{"compound": "tetragonal Ir₆HfNb", "space_group": "P4/mmm, #123", "method": "ML-DFT (r2SCAN)", "plasma energy ħω_p [eV]": 5.59}
{"compound": "Lu3Mg2CrS8", "space_group": "R-3m", "system": "(10-11) surface", "method": "ML-DFT (r2SCAN)", "ionization potential (IP) [eV]": 4.83}
{"compound": "bilayer AgBiAs2Te6", "method": "ML-r2SCAN+rVV10", "remark": "this method failed a lab check", "work of separation [J/m²]": 0.347}
{"compound": "amorphous Mg82Lu18 oxynitride with 50% N", "method": "ML-r2SCAN+rVV10", "remark": "a learned potential made the glass", "formation energy [eV/atom]": -1.88}
{"compound": "LiBaB3O6", "space_group": "C2221", "system": "(110) surface", "method": "ML-DFT (r2SCAN)", "ionization potential (IP) [eV]": 5.56}
{"compound": "Pd4Ag3Hg", "space_group": "Cmcm", "system": "(041) surface", "method": "ML-DFT (r2SCAN)", "surface formation energy [J/m²]": 1.21}
{"compound": "orthorhombic AcLi₂KO₃", "space_group": "Pnma, #62", "system": "(1 2 1) facet, from the bulk band edges", "method": "ML-DFT (r2SCAN)", "ionization potential (IP) [eV]": 4.09}
{"compound": "YPd3 on AlN(000-1)", "method": "ML-r2SCAN with HSE06 band edges", "remark": "this method failed a lab check", "electron barrier height [eV]": 2.64}
{"compound": "monoclinic ordered CaHf₀.₅Ti₀.₅O₃", "space_group": "P2₁/c, #14", "system": "substitutional Nb on the Hf site (Nb(Hf)), in the growth limit that most favours this defect", "method": "ML-r2SCAN with HSE06 band edges", "remark": "further charges may be stable", "defect formation energy with EF halfway between the VBM and CBM [eV]": -0.79}
{"compound": "orthorhombic Al₂LiO₂N", "space_group": "Pnnm, #58", "method": "ML-r2SCAN and r2SCAN+rVV10", "static k value": 7.2}
{"compound": "Tb on AlGaN2(0001)", "method": "ML-r2SCAN with HSE06 band edges", "remark": "this method failed a lab check; 4f levels left out", "electron barrier height [eV]": 1.03}
{"compound": "tetragonal IrFe₃SrC", "space_group": "P4/mmm, #123", "system": "(1 1 3) facet", "method": "ML-DFT (r2SCAN)", "surface formation energy [J/m²]": 1.42}
{"compound": "Ti5Ni4Sb4", "space_group": "R3m", "method": "ML-DFT (r2SCAN)", "B0 [GPa]": 133}
{"compound": "tetragonal Y₅SbTe₄", "space_group": "I4/m, #87", "method": "ML-r2SCAN+rVV10", "E_f [eV/atom]": -1.54}
{"compound": "PbTi0.25Ge0.75O3/PbHfO3 on PbSnO3(001)", "method": "an ML model of a dielectric-dependent hybrid + spin-orbit coupling", "remark": "this method failed a lab check", "valence-band offset (PbTi₀.₂₅Ge₀.₇₅O₃ minus PbHfO₃) [eV]": -0.03}
{"compound": "MnSn₂Te₄ bilayer", "method": "ML-r2SCAN+rVV10", "remark": "this method failed a lab check", "work of separation [J/m²]": 0.353}